Estimates, from a fitted model

# ML-estimated lattice constant a [angstroms]; ML-estimated hardness [GPa]; ML-estimated Debye temperature [K]; ML-estimated Young's modulus [GPa]
Tb9Sb16Br3 (P6_3/m, hexagonal): 8.8 2.8 220 75
Gd4MnGa6Si6 (Im-3m, cubic): 7.2 5.3 330 131
MgAlGeF (P3m1, trigonal): 3.87 4.0 390 87
ZrMgOs (F-43m): 6.21 6.4 300 153
ErAgAs2 (P4/nmm, tetragonal): 3.97 2.3 250 103
Sr3Zn2 (R-3, rhombohedral): 9.1 1.1 170 21.4
Nb0.249Mo0.807Te0.01Co1.934 (Fd-3m, cubic): 7.0 10 450 288
Mg0.08Ni0.92As (P6_3/mmc, hexagonal): 4.79 5.2 350 137
Ca3.65Er0.35Ge3 (I-43d, cubic): 9.5 3.4 310 74
Ni2H2O (P4_2/nmc, tetragonal): 3.49 4.8 490 142
LiRb2InF6 (R-3m, rhombohedral): 5.90 1.6 300 56
Cr0.1Re0.9O2 (P4_2/mnm, tetragonal): 4.98 14 490 274
Co0.45Ni0.55Bi3 (Im-3): 9.4 1.7 130 47.5
AgGdF4 (P-6, hexagonal): 6.05 2.1 280 72
Co3In2Se2 (R-3m, rhombohedral): 5.41 4.3 280 115
Nb2SB0.9C0.1 (P6_3/mmc, hexagonal): 3.37 10 510 293